Estimated by a model fitted to DFT

formula & functional & remark & W$_{sep}$ [J/m2] \\
\hline
CsCl-type ThTe(110) on hexagonal Tc(0001) & ML-estimated r2SCAN+rVV10 & - & 2.9 \\
tetragonal NbAs(001) on rhombohedral TlErS$_2$(0001) & ML-estimated r2SCAN+rVV10 & this method failed a lab check: work of separation & 1.3 \\
hexagonal Co(0001) on hexagonal WB$_2$(0001) & ML-estimated r2SCAN+rVV10 & - & 5.4 \\
P63/mmc Be(10-11) on Fm-3m LaH2(111) & ML-estimated r2SCAN+rVV10 & - & 1.9 \\
P63/mmc Zr(10-10) on Pnma BaBr2(001) & ML-estimated r2SCAN+rVV10 & this method failed a lab check: work of separation & 1 \\
film of Rh(001) on TaN-ended Ta$_2$N(10$\bar{1}$1) (ε-Fe2N structure) & ML-estimated r2SCAN+rVV10 & this method has passed no lab check, and failed one on pairs that react & 4.2 \\
cubic NbC(100) on tetragonal Ba$_2$PbO$_4$(110) & ML-estimated r2SCAN+rVV10 & this method failed a lab check: work of separation & 2.3 \\
Pm-3m KTaO3(100) on Fm-3m KF(100) & ML-estimated r2SCAN+rVV10 & - & 0.3 \\
hexagonal NbN(10$\bar{1}$0) on cubic VH$_2$(110) & ML-estimated r2SCAN+rVV10 & - & 3.5 \\
Fd-3m Pd13Te3(100) on Fm-3m Cu(100) & ML-estimated r2SCAN+rVV10 & - & 3 \\
B2 VTc(111) on rhombohedral RbHoSe$_2$(0001) & ML-estimated r2SCAN+rVV10 & this method failed a lab check: work of separation & 0.4 \\
cubic LaH$_2$(110) on bcc Nb(111) & ML-estimated r2SCAN+rVV10 & - & 2.1 \\